Compound; Symmetry; Functional; Largest principal value of ωp [eV]
CeRuGe5; C2/m; ML-DFT-r2SCAN; 1.81